| crystal | theory | remark | hole barrier from the first layer into the second [eV] |
|---|---|---|---|
| junction between GeSn (Sn content 12.5%) and Si0.875Ge0.0625Sn0.0625, pseudomorphic on Si0.25Ge0.75(001) | ML-HSE06 + SOC | this method failed a lab check | 0.82 |